Estimated by a model fitted to DFT

- Ibam SiSe2(010) with a Pm-3m TmAu(110) overlayer: ML-r²SCAN+rVV10 (remark: this method failed a lab check: work of separation) ideal work of separation 1.13 J m⁻²
- Fd-3m Pd13Te3(100) with an I4/mmm In(110) overlayer: ML-r²SCAN+rVV10 ideal work of separation 2.94 J m⁻²
- I4/mcm BaTe2(100) with a Cmcm ZrSi2(010) overlayer: ML-r²SCAN+rVV10 (remark: this method failed a lab check: work of separation) ideal work of separation 1.75 J m⁻²
- Im-3m Na(110) with a Cmcm ZrSi(001) overlayer: ML-r²SCAN+rVV10 ideal work of separation 1.01 J m⁻²
- P63/mmc Pt2Si3(0001) on Pm-3m Pd3Sn(100): ML-r²SCAN+rVV10 ideal work of separation 3.56 J m⁻²
- I-42d CdSnAs2(110) with a P21/c SrBiO3(010) overlayer: ML-r²SCAN+rVV10 ideal work of separation 1.54 J m⁻²
- F-43m NiMnSb(110) with a Fm-3m Ni(100) overlayer: ML-r²SCAN+rVV10 ideal work of separation 3.45 J m⁻²
- R-3m CdCl2(0001) with a P63/mmc PtSn(10-10) overlayer: ML-r²SCAN+rVV10 (remark: this method failed a lab check: work of separation) ideal work of separation 0.27 J m⁻²